Machine-learning estimates for possibly hypothetical materials (not calculations)

Q: What does an ML model of the study of a defect (r2SCAN, against HSE06's band edges, with one trapped carrier's self-interaction removed) give for copper in an interstitial position in GaTaO4 (space group P2/c, #13) (remark: further charges may be stable)?
A: The E_form (mid-gap Fermi level, growth conditions favoring the defect) is 2.12 eV.

Q: What does an ML model of the study of a defect (r2SCAN, against HSE06's band edges) give for sulfur in an interstitial position in InP (space group F-43m, #216) (remark: further charges may be stable)?
A: The E_form (mid-gap Fermi level, growth conditions favoring the defect) is 2.22 eV.

Q: What does an ML model of the study of a defect (r2SCAN, against HSE06's band edges) give for interstitial O in Ta3N5 (space group Cmcm) (remark: further charges may be stable)?
A: The E_form (mid-gap Fermi level, growth conditions favoring the defect) is 2.91 eV.

Q: What does ML-r2SCAN with HSE06 band edges give for a vacant oxygen site in beta-ZrMo2O8 (defect formation energy minimized over growth conditions) (remark: further charges may be stable)?
A: The formation energy with the Fermi level at midgap is 0.03 eV.

Q: What does an ML model of the study of a defect (r2SCAN, against HSE06's band edges) give for a germanium dopant on a niobium site in Li4Ta3NbO12 (space group R3, #146) (remark: further charges may be stable)?
A: The E_form (mid-gap Fermi level, growth conditions favoring the defect) is 0.05 eV.

Q: What does ML-r2SCAN with HSE06 band edges give for S on Cl's site in Ba3Yb2O5Cl2 (space group I4/mmm) (in the growth that favours it most) (remark: further charges may be stable)?
A: The formation energy with the Fermi level at midgap is 0.40 eV.

Task: estimate the ML model of the study of a defect (r2SCAN+rVV10, against HSE06's band edges) result for hydrogen in an interstitial position in K3DyAs2S8 (space group C2/c, #15) (remark: further charges may be stable).
Answer: E_form (mid-gap Fermi level, growth conditions favoring the defect) 1.19 eV

Q: What does ML-r2SCAN+rVV10 with HSE06 band edges give for a tellurium dopant on a phosphorus site in GeP (space group C2/m, #12) (defect formation energy minimized over growth conditions) (remark: further charges may be stable)?
A: The formation energy with the Fermi level at midgap is 0.88 eV.

Q: What does ML-r2SCAN with HSE06 band edges give for a vacant lithium site in Li6NBr3 (space group Ibca, #73) (defect formation energy minimized over growth conditions) (remark: further charges may be stable)?
A: The formation energy with the Fermi level at midgap is 1.89 eV.

Q: What does ML-r2SCAN with HSE06 band edges give for an aluminum dopant on a silicon site in Hf3SiO8 (space group I-42m, #121) (defect formation energy minimized over growth conditions) (remark: further charges may be stable)?
A: The formation energy with the Fermi level at midgap is -0.70 eV.

Task: estimate the ML model of the study of a defect (r2SCAN, against HSE06's band edges) result for a holmium dopant on a zinc site in Zn3BeO4 (space group I-42m, #121) (remark: further charges may be stable).
Answer: E_form (mid-gap Fermi level, growth conditions favoring the defect) 0.28 eV

Task: estimate the ML-r2SCAN+rVV10 with HSE06 band edges result for tellurium on the cadmium site in BaTl2CdHg3Te6 (space group P-1, #2) (defect formation energy minimized over growth conditions) (remark: further charges may be stable).
Answer: formation energy with the Fermi level at midgap 0.97 eV

Task: estimate the ML-r2SCAN with HSE06 band edges result for a lutetium dopant on a titanium site in ZnTiO3 (space group R3c, #161) (defect formation energy minimized over growth conditions) (remark: further charges may be stable).
Answer: formation energy with the Fermi level at midgap 0.73 eV

Task: estimate the ML-r2SCAN with HSE06 band edges result for a magnesium dopant on an oxygen site in Rb3CuO2 (space group P2_1/c, #14) (defect formation energy minimized over growth conditions) (remark: further charges may be stable).
Answer: formation energy with the Fermi level at midgap 5.20 eV

Q: What does ML-r2SCAN+rVV10 with HSE06 band edges give for interstitial Te in Be3HgTe2S2 (space group Cmcm) (in the growth that favours it most) (remark: further charges may be stable)?
A: The formation energy with the Fermi level at midgap is 3.03 eV.

Q: What does an ML model of the study of a defect (r2SCAN, against HSE06's band edges) give for copper in an interstitial position in CaF2 (space group Fm-3m, #225) (remark: further charges may be stable)?
A: The E_form (mid-gap Fermi level, growth conditions favoring the defect) is 3.28 eV.

Q: What does ML-r2SCAN+rVV10 with HSE06 band edges give for a vacant cesium site in Cs2Ni3S4 (space group P6_3/mmc, #194) (defect formation energy minimized over growth conditions) (remark: further charges may be stable)?
A: The formation energy with the Fermi level at midgap is 0.56 eV.

Task: estimate the ML-r2SCAN with HSE06 band edges result for a vacant sulfur site in AgMg2InS4 (space group I-42m, #121) (defect formation energy minimized over growth conditions) (remark: further charges may be stable).
Answer: formation energy with the Fermi level at midgap 2.38 eV

Task: estimate the ML-r2SCAN+rVV10 with HSE06 band edges result for a tin dopant on a gold site in Au2OS2 (space group P-1, #2) (defect formation energy minimized over growth conditions) (remark: further charges may be stable).
Answer: formation energy with the Fermi level at midgap 1.80 eV

Q: What does ML-r2SCAN with HSE06 band edges give for interstitial F in Ga6SnO10F2 (space group Cm) (in the growth that favours it most) (remark: further charges may be stable)?
A: The formation energy with the Fermi level at midgap is 2.27 eV.

Q: What does ML-r2SCAN with HSE06 band edges give for a chromium self-interstitial in Mn3Cr2O8 (space group C2/m, #12) (defect formation energy minimized over growth conditions) (remark: further charges may be stable)?
A: The formation energy with the Fermi level at midgap is 2.48 eV.

Q: What does ML-r2SCAN with HSE06 band edges give for a nitrogen dopant on a sulfur site in AgAlP2S6 (space group Fdd2, #43) (defect formation energy minimized over growth conditions) (remark: further charges may be stable)?
A: The formation energy with the Fermi level at midgap is 1.44 eV.

Task: estimate the ML-r2SCAN with HSE06 band edges result for V on Ca's site in SrCaSn (space group P21/m) (in the growth that favours it most) (remark: further charges may be stable).
Answer: formation energy with the Fermi level at midgap 1.21 eV

Q: What does ML-r2SCAN with HSE06 band edges give for interstitial N in MgSi7N10 (space group Pc) (in the growth that favours it most) (remark: further charges may be stable)?
A: The formation energy with the Fermi level at midgap is 4.81 eV.